Machine-learning estimates, not calculations

When a niobium–fluorine defect pair (Nb_Si–F_C) in 4H-silicon carbide (space group P6_3mc) is calculated with ML-predicted DFT-HSE06, the binding energy (positive if they attract) (F_C(0) + Nb_Si(-1) → F_C–Nb_Si(-1)) is 2.28 eV.
We ran surrogate DFT-r2SCAN on diffusion of the Ba_Zr-V_Zr complex in monoclinic zirconia (q = -6) and found that its migration barrier is 3.01 eV.
We ran ML-DFT-HSE06 on a rhenium–magnesium defect pair (Re_Al–Mg_Al) in aluminum nitride and found that its binding energy (positive if they attract) (Mg_Al(-1) + Re_Al(+1) → Mg_Al–Re_Al(0)) is 0.63 eV.
We ran ML-predicted DFT-HSE06 on a scandium–fluorine defect pair (Sc_Al–F_O) in α-alumina (remark: shallow levels aren't counted) and found that its transition level above valence band (+1/-1) is 6.97 eV.
When a sodium–strontium defect pair (Na_i–Sr_Si) in silicon is calculated with surrogate DFT-HSE06 (remark: shallow levels aren't counted), the transition level above valence band (+1/0) is 0.52 eV.
We ran estimated DFT-HSE06 on W migration by the vacancy mechanism in GeO2 (space group P42/mnm) (rutile, on Ge's site, paired with a vacancy of Ge, charge -2) and found that its migration barrier is 3.54 eV.
We ran surrogate DFT-HSE06 on B on Si's site next to Sn on Si's site in β-Si3N4 (space group P63/m) and found that its binding energy (positive if they attract) (B_Si(0) + Sn_Si(0) → B_Si–Sn_Si(0)) is 0.32 eV.
When a zinc–copper defect pair (Zn_Hf–Cu_Hf) in hafnon (hafnium silicate) is calculated with estimated DFT-HSE06, the binding energy (positive if they attract) (Cu_Hf(-3) + Zn_Hf(-2) → Cu_Hf–Zn_Hf(-5)) is -1.53 eV.
When Sn on Cd's site next to a vacancy of Cd in zinc-blende CdTe (space group F-43m) is calculated with estimated DFT-HSE06 (remark: shallow levels aren't counted), the transition level above valence band (+2/0) is 0.11 eV.
We ran ML-DFT-HSE06 on a zirconium–germanium defect pair (Zr_i–Ge_Si) in tetragonal zirconium silicate (space group I4_1/amd) (remark: shallow levels aren't counted) and found that its transition level above valence band (+2/+1) is 4.51 eV.
We ran surrogate DFT-HSE06 on Mn on In's site next to Si on Zn's site in InGaZnO4 (space group P2/m) (an ordered alloy) and found that its binding energy (positive if they attract) (between neutral defects) is 0.07 eV.
We ran surrogate DFT-HSE06 on a tellurium–aluminum defect pair (Te_O–Al_Hf) in ferroelectric orthorhombic hafnium oxide (remark: shallow levels aren't counted) and found that its transition level above valence band (+3/+1) is 1.7 eV.
We ran surrogate DFT-HSE06 on a sodium–lutetium defect pair (Na_i–Lu_Si) in quartz (silica) (space group P3_221) and found that its binding energy (positive if they attract) (Fermi level at the valence band's top) is -0.05 eV.
We ran ML-DFT-HSE06 on a manganese–zinc defect pair (Mn_i–Zn_Ce) in ceria (CeO2) and found that its binding energy (positive if they attract) (between neutral defects) is 5.04 eV.
When a nickel–nitrogen defect pair (Ni_i–N_i) in gallium nitride is calculated with ML-DFT-HSE06 (remark: shallow levels aren't counted), the transition level above valence band (0/-1) is 2.58 eV.
When a titanium–germanium defect pair (Ti_Y–Ge_Y) in cubic yttrium oxide (space group Ia-3) is calculated with estimated DFT-HSE06 (remark: shallow levels aren't counted), the transition level below conduction band (-1/-2) is 0.66 eV.
When a tungsten–scandium defect pair (W_Hf–Sc_Zr) in monoclinic ordered Hf0.5Zr0.5O2 (space group Pc) (an ordered alloy) is calculated with estimated DFT-HSE06 (remark: shallow levels aren't counted), the transition level above valence band (0/-1) is 3.67 eV.
When B migration by the vacancy mechanism in ZnO (space group P63mc) (wurtzite, on Zn's site, paired with a vacancy of Zn, charge -1) is calculated with surrogate DFT-r2SCAN, the migration barrier is 2.06 eV.
When diffusion of the Se_As-V_As complex in aluminum arsenide (q = -2) is calculated with ML-predicted DFT-r2SCAN, the migration barrier is 2.96 eV.
When a niobium–beryllium defect pair (Nb_Ga–Be_Ga) in beta-gallium oxide is calculated with surrogate DFT-HSE06, the binding energy (positive if they attract) (Be_Ga(-1) + Nb_Ga(0) → Be_Ga–Nb_Ga(-1)) is 0.15 eV.
We ran ML-estimated DFT-HSE06 on a manganese–arsenic defect pair (Mn_i–As_C) in cubic diamond (carbon) (remark: shallow levels aren't counted) and found that its transition level above valence band (+3/+2) is 0.86 eV.
When Mn on Mg's site next to Na on Mg's site in MgO (space group Fm-3m) is calculated with surrogate DFT-HSE06 (remark: shallow levels aren't counted), the transition level above valence band (-1/-2) is 6.31 eV.
We ran surrogate DFT-HSE06 on a titanium–cadmium defect pair (Ti_In–Cd_In) in indium phosphide and found that its binding energy (positive if they attract) (Fermi level at the conduction band's bottom) is 0.04 eV.
When Mg on W's site next to Ti on W's site in 2H-WS2 (space group P63/mmc) is calculated with estimated DFT-HSE06, the binding energy (positive if they attract) (Mg_W(0) + Ti_W(0) → Mg_W–Ti_W(0)) is 0.65 eV.